Machine-learning estimates, not calculations

cubic TiN(100) on top of tetragonal FePt(101) by estimated r2SCAN+rVV10 → interfacial work of separation 2 J m-2
pyrite-type PdAs2(100) on top of cubic TiNiSn(100) by estimated r2SCAN+rVV10 (remark: this method failed a lab check: work of separation) → interfacial work of separation 2.6 J m-2
Pt(001) on N-ended Ti3AlN(111) (antiperovskite structure) by estimated r2SCAN+rVV10 (remark: this method has passed no lab check, and failed one on pairs that react) → interfacial work of separation 4.7 J m-2
cubic ThN(111) on top of cubic Na2Se(110) by estimated r2SCAN+rVV10 (remark: this method failed a lab check: work of separation) → interfacial work of separation 0.9 J m-2
R-3 MgPSe3(0001) on R-3m B6As(01-12) by estimated r2SCAN+rVV10 → interfacial work of separation 1.1 J m-2
CsCl-type YbPd(111) on top of trigonal CaMg2Bi2(0001) by estimated r2SCAN+rVV10 (remark: this method failed a lab check: work of separation) → interfacial work of separation 2.4 J m-2
Tl(0001) coating on tetragonal zirconia-structured HfO2(101) by estimated r2SCAN+rVV10 (remark: this method failed a lab check: a work of adhesion's change between two substrates) → interfacial work of separation 0.5 J m-2
I4/mmm Sr2TiO4(001) on P-1 CaGe2O5(010) by estimated r2SCAN+rVV10 → interfacial work of separation 0.6 J m-2
cubic ZnTe(110) on top of rhombohedral NaHF2(11-20) by estimated r2SCAN+rVV10 → interfacial work of separation 0.3 J m-2
P4/mmm FePd(101) on Pnnm FeSe2(010) by estimated r2SCAN+rVV10 (remark: this method failed a lab check: work of separation) → interfacial work of separation 2.1 J m-2
monoclinic MoTe2(001) on top of tetragonal GeO2(100) by estimated r2SCAN+rVV10 (remark: this method failed a lab check: work of separation) → interfacial work of separation 0.2 J m-2
P63/mmc NbSe2(0001) on I4/mmm Cs2HgO2(001) by estimated r2SCAN+rVV10 (remark: this method failed a lab check: work of separation) → interfacial work of separation 0.4 J m-2
body-centered cubic V(100) on top of cubic SnF3(100) by estimated r2SCAN+rVV10 (remark: this method failed a lab check: work of separation) → interfacial work of separation 3.1 J m-2
hexagonal VP(10-10) on top of bcc Cr(100) by estimated r2SCAN+rVV10 → interfacial work of separation 3.5 J m-2
P6/mmm AlB2(10-12) on Pm-3m RuAl(100) by estimated r2SCAN+rVV10 → interfacial work of separation 6.9 J m-2
hexagonal Be(0001) on top of hexagonal Sc5Si3(0001) by estimated r2SCAN+rVV10 → interfacial work of separation 2.5 J m-2
L12-ordered CuAu3(100) on top of trigonal CaMg2Sb2(0001) by estimated r2SCAN+rVV10 (remark: this method failed a lab check: work of separation) → interfacial work of separation 1.7 J m-2
TiO2(100) [P42/mnm] on top of hexagonal NaO(10-10) by estimated r2SCAN+rVV10 → interfacial work of separation 1.2 J m-2
Sr(001) coating on NbSi2(11−21) by estimated r2SCAN+rVV10 (remark: this method has passed no lab check, and failed one on pairs that react) → interfacial work of separation 1.6 J m-2
tetragonal CuAu(001) on top of tetragonal MoSi2(101) by estimated r2SCAN+rVV10 → interfacial work of separation 3.6 J m-2
A15 Nb3Au(100) on top of cubic Sr3SnO(100) by estimated r2SCAN+rVV10 → interfacial work of separation 2.5 J m-2
orthorhombic BiTi8O7(010) on top of cubic Fe(100) by estimated r2SCAN+rVV10 → interfacial work of separation 3.7 J m-2
Pt(111) coating on Sr-terminated SrZrO3(101) by estimated r2SCAN+rVV10 (remark: this method failed a lab check: a work of adhesion's change between two substrates) → interfacial work of separation 1.2 J m-2
α-Co2Si(100) on top of tetragonal TaO2(110) by estimated r2SCAN+rVV10 → interfacial work of separation 2.4 J m-2
3C-Ag(111) on top of cubic LiCl(100) by estimated r2SCAN+rVV10 (remark: this method failed a lab check: work of separation) → interfacial work of separation 0.4 J m-2
I4/mcm Ir3Si(110) on I4/mmm MoSi2(110) by estimated r2SCAN+rVV10 → interfacial work of separation 5.2 J m-2
fcc Cu(110) on top of orthorhombic MoGe2(100) by estimated r2SCAN+rVV10 → interfacial work of separation 3.2 J m-2
Cd(0001) on LiTaO3(10−10) (lithium niobate structure) by estimated r2SCAN+rVV10 (remark: this method failed a lab check: a work of adhesion's change between two substrates) → interfacial work of separation 0.4 J m-2
P213 PdGa(110) on P63/mmc Ti(10-10) by estimated r2SCAN+rVV10 → interfacial work of separation 3.8 J m-2
cubic SrN2O6(100) on top of tetragonal WO3(001) by estimated r2SCAN+rVV10 → interfacial work of separation 0.7 J m-2
P63/mcm Ti5Si3(0001) on Fm-3m DyH2(111) by estimated r2SCAN+rVV10 → interfacial work of separation 2.2 J m-2
body-centered cubic Mo(110) on top of tetragonal CuInS2(101) by estimated r2SCAN+rVV10 (remark: this method failed a lab check: work of separation) → interfacial work of separation 2.7 J m-2